formula & space group & case & theory & result \\
\hline
As2 Pd3 Sc1(11-3) surface & C2/m, No. 12 & - & ML-RPBE & DFT-RPBE OH adsorption energy -0.63 eV \\
DyY6BeGa3Ge4 & P-6m2 & (20-21) surface & ML-r2SCAN meta-GGA & H adsorption energy (r2SCAN) -1.01 eV \\
Y5Al2Te & I4/mcm & (211) surface & ML-r2SCAN meta-GGA & S adsorption energy (r2SCAN) -3.88 eV \\
Al1 Ni3 P4 Pt1 Ti3(0001) surface & R3m, No. 160 & - & an ML model of the study of adsorption in HSE06+D4 (starting from r2SCAN+rVV10's structures) & S adsorption energy (HSE06+D4) -0.94 eV \\